At the ML-r2SCAN meta-GGA level, GaZn [Pnma] shows a vibrational Helmholtz energy A_vib at 100 K of 15.6 meV/atom.
At the ML-r2SCAN meta-GGA level, Au3Ni20B6 [Fm-3m] shows a vibrational Helmholtz energy A_vib at 100 K of 44.3 meV/atom.